{"formula": "AgYSe2", "sg": "I-42d", "case": "silver vacancy migration, ion charge: 1, path: the easiest", "xc": "ML-r²SCAN+rVV10 on a learned potential's paths", "migration barrier [eV]": 0.31}
{"formula": "ordered ZrGe0.5Si0.5", "sg": "P2_1/m", "case": "germanium vacancy migration, path: the easiest", "xc": "ML-r²SCAN on a learned potential's paths", "migration barrier [eV]": 0.91}
{"formula": "Mg3ScU9W4S5", "sg": "P4/mmm", "case": "S migration by the interstitial mechanism, path: the easiest", "xc": "ML-r²SCAN on a learned potential's paths", "migration barrier [eV]": 1.36}
{"formula": "NaSi3BO8", "sg": "P21", "case": "Si migration by the vacancy mechanism, charge: 3, path: the easiest", "xc": "ML-r²SCAN on a learned potential's paths", "migration barrier [eV]": 2.04}